Estimates, from a fitted model

Table. ML-estimated bandgap [electron volts].
NaBi₀.₉Se₀.₁P₂H₂CO₇ (P2₁/c) = 3.48
CsSrTe₃ = 1.29
Rb₂CrCuSe₄ = 0.95
ZnCd₀.₈₅Be₀.₁₅Zr₂P₄ = 1.26
ZrTaP6N13 = 3.48
CaSe2 = 1.96
RbHgAsS₃ = 2.32
Sr₄Mn₂MgO₉ = 2.04